Surrogate-model predictions

Task: estimate the surrogate HSE result for C on Zr's site next to interstitial H in monoclinic ZrO2 (P21/c) (remark: shallow levels aren't counted).
Answer: transition level ε(2+/3+) measured down from the CBM 4.86 eV

Task: estimate the ML-predicted HSE result for Na on Mo's site next to Nb on Mo's site in 2H-MoS2 (P63/mmc) (remark: shallow levels aren't counted).
Answer: transition level ε(-/0) measured down from the CBM 1.4 eV

Task: estimate the estimated HSE result for a Ti–O defect pair (Ti_{Ge}–O_{i}) in quartz-type GeO2 (remark: shallow levels aren't counted).
Answer: transition level ε(2-/-) measured down from the CBM 1.61 eV

Task: estimate the ML-HSE result for B on Ga's site next to Cl on O's site in β-Ga2O3 (C2/m) (remark: shallow levels aren't counted).
Answer: transition level ε(+/2+) measured down from the CBM 4.05 eV

Task: estimate the ML-estimated HSE result for a Hf–Mn defect pair (Hf_{i}–Mn_{i}) in monoclinic ordered Hf0.5Zr0.5O2 (Pc) (chemically ordered alloy) (remark: shallow levels aren't counted).
Answer: transition level ε(3-/2-) measured down from the CBM 0.28 eV

Task: estimate the ML-estimated HSE result for Hf on Si's site next to Sr on Si's site in Si2N2O (Cmc21) (remark: shallow levels aren't counted).
Answer: transition level ε(-/0) measured down from the CBM 4.46 eV

Q: What does surrogate HSE give for an O–Ni defect pair (O_{Zn}–Ni_{i}) in wurtzite ZnO (P6_3mc) (remark: shallow levels aren't counted)?
A: The transition level ε(-/0) measured down from the CBM is 0.32 eV.

Task: estimate the surrogate HSE result for a Sc–N defect pair (Sc_{Ga}–N_{i}) in wurtzite GaN (P6_3mc) (remark: shallow levels aren't counted).
Answer: transition level ε(-/0) measured down from the CBM 0.76 eV

Q: What does surrogate HSE give for a Bi–H defect pair (Bi_{Si}–H_{i}) in 4H-SiC (remark: shallow levels aren't counted)?
A: The transition level ε(0/2+) measured down from the CBM is 2.02 eV.

Task: estimate the ML-estimated HSE result for a Be–Ta defect pair (BeTi–TaTi) in rutile TiO2 (remark: shallow levels aren't counted).
Answer: transition level ε(2-/-) measured down from the CBM 0.15 eV

Q: What does estimated HSE give for a S–Y defect pair (SO–YAl) in alpha-Al2O3 (remark: shallow levels aren't counted)?
A: The transition level ε(+/2+) measured down from the CBM is 6.27 eV.

Task: estimate the ML-predicted HSE result for a Zr–Cl defect pair (Zr_{Ga}–Cl_{i}) in zinc-blende GaP (F-43m) (remark: shallow levels aren't counted).
Answer: transition level ε(-/0) measured down from the CBM 0.16 eV